Q: What does an ML model of the study of adsorption in HSE06+D4 (starting from r²SCAN+rVV10's structures) give for the (311) surface of Fe2PtGe in Fm-3m?
A: The E<sub>ads</sub> of CO (HSE06+D4) is -1.53 eV.

Q: What does ML-r²SCAN give for PtPb/a-Al<sub>2</sub>O<sub>3</sub> (remark: a learned potential made the glass)?
A: The W<sub>sep</sub> (unrelaxed) is 0.27 J/m2.

Task: estimate the ML-r²SCAN result for amorphous B70Si15Ni15 oxide (remark: a learned potential made the glass).
Answer: ε(0) 4.15

Q: What does ML-r²SCAN give for monoclinic FrLi<sub>3</sub>S<sub>2</sub> in C2/m, no. 12?
A: The CBM effective mass is 0.40 m0.

Q: What does ML-r²SCAN give for orthorhombic VZn<sub>2</sub>Pd<sub>9</sub>Au<sub>2</sub>O<sub>5</sub> in Cmmm, no. 65?
A: The predicted band gap is 0.00 eV.

Task: estimate the ML-r²SCAN result for a dilute V impurity in fcc cobalt.
Answer: solution energy relative to the elemental solute -0.39 eV

Task: estimate the ML-r²SCAN result for tetragonal BaNiIn<sub>6</sub> in P4/mmm, no. 123.
Answer: rigidity modulus 27.9 GPa

Task: estimate the ML-r²SCAN result for a (103)-oriented tetragonal LaYTiO<sub>5</sub> surface in P4/mmm, no. 123.
Answer: IP 5.93 eV